Estimated by a model fitted to DFT

ML-estimated r²SCAN+rVV10 gives I-42d ZnGeP2(100) on Cmc21 Ge2ON2(110) a work of separation of 1.9 J/m².